Estimates, from a fitted model

Take the ML-estimated highest zone-centre phonon frequency of CaYbTiBrO4 to be 763 cm⁻¹.
Take the ML-estimated highest zone-centre phonon frequency of CCdClO$_3$Rb to be 1425 cm⁻¹.
Take the ML-estimated highest zone-centre phonon frequency of Li2SbO2 to be 723 cm⁻¹.
Take the ML-estimated highest zone-centre phonon frequency of O$_{33}$RuS$_6$Sr$_7$W$_3$ to be 1253 cm⁻¹.
Take the ML-estimated highest zone-centre phonon frequency of Au$_{0.768}$Tb$_{1.152}$O$_{0.78}$Br$_{0.3}$ to be 403 cm⁻¹.